compound  symmetry  method  predicted band gap [eV]
WF4 (tungsten tetrafluoride)  P21/c  ML-r2SCAN+U+rVV10  2.1
Na5Ti2Cu3Rh10Se20  P4/mmm  ML-r2SCAN+rVV10  0.0
Sr3Cu4Tc2O9  Cmme  ML-r2SCAN+U+rVV10  0.5
PdIn2  Fm-3m  ML-r2SCAN+rVV10  0.0
Zn4Ga7Al  P-3m1  ML-r2SCAN  0.0
RbPuO4  P21/c  ML-r2SCAN  1.8
LaCe2Cu4Ge4  P-3m1  ML-r2SCAN+rVV10  0.0
Ti3Au2Zn3  P-62m  ML-r2SCAN  0.0